Estimates for ideal, clean interfaces

Formula, Theory, Remark, Result
NiTe2 (0001)/β-Co (111), estimated r2SCAN+rVV10, -, interface separation energy 2.07 J/m²
Co (0001)/AlPO4 (10−12) (berlinite type) stack, estimated r2SCAN+rVV10, this method failed a lab check: a work of adhesion's change between two substrates, work of interfacial separation per unit area 1.14 J/m²
Sr3V2O8 (0001)/Sb2Te3 (0001), estimated r2SCAN+rVV10, -, interface separation energy 0.31 J/m²
Cu (110)/tetragonal MoO2 (100), estimated r2SCAN+rVV10, -, interface separation energy 1.27 J/m²
F-43m ZnSe(110) on C2/c Nb2O5(100), estimated r2SCAN+rVV10, -, interface separation energy 0.35 J/m²
TiAl3 (001)/Ti3AlC (100), estimated r2SCAN+rVV10, -, interface separation energy 3.5 J/m²
NiAs (10-10)/Li3PO4 (100), estimated r2SCAN+rVV10, this method failed a lab check: work of separation, interface separation energy 0.3 J/m²
Y2BiO2 (103)/Hf3Te2 (001), estimated r2SCAN+rVV10, -, interface separation energy 0.43 J/m²
R-3m B(10-11) on Fd-3m C(100), estimated r2SCAN+rVV10, -, interface separation energy 6.41 J/m²
PdTe (0001)/A15 W (100), estimated r2SCAN+rVV10, -, interface separation energy 3.94 J/m²
ErMg (111)/YRh2 (111), estimated r2SCAN+rVV10, -, interface separation energy 3.76 J/m²
LaSn3 (111)/MgGeP2 (100), estimated r2SCAN+rVV10, this method failed a lab check: work of separation, interface separation energy 1.24 J/m²
IrGe (001)/ZnGeP2 (100), estimated r2SCAN+rVV10, this method failed a lab check: work of separation, interface separation energy 2.27 J/m²
LuMg (110)/Y3GaO6 (110), estimated r2SCAN+rVV10, this method failed a lab check: work of separation, interface separation energy 2.46 J/m²
Mo2N (001)/MgSiAs2 (001), estimated r2SCAN+rVV10, this method failed a lab check: work of separation, interface separation energy 2.35 J/m²
Sc4C3 (100)/Ba4As2O (001), estimated r2SCAN+rVV10, -, interface separation energy 1.37 J/m²